Machine-learning estimates, not calculations

At the ML-estimated r²SCAN+rVV10 level, P63/mmc Sr(0001) on I4/mmm In(101) shows a work of separation W_sep of 1.41 J/m².

According to ML-estimated r²SCAN+rVV10, a bcc W(110)/Ir2P(111) junction has a work of separation W_sep of 4.6 J/m².

According to ML-estimated r²SCAN+rVV10, P4/mcc TaTe4(100) on C2/m TaAs2(20-1) has a work of separation W_sep of 0.64 J/m².

According to ML-estimated r²SCAN+rVV10, a TaNi2(001)/ScN(100) junction (remark: this method failed a lab check: work of separation) has a work of separation W_sep of 3.51 J/m².

According to ML-estimated r²SCAN+rVV10, Fm-3m Ir2P(111) on P63/mmc Pt2B(10-10) has a work of separation W_sep of 3.37 J/m².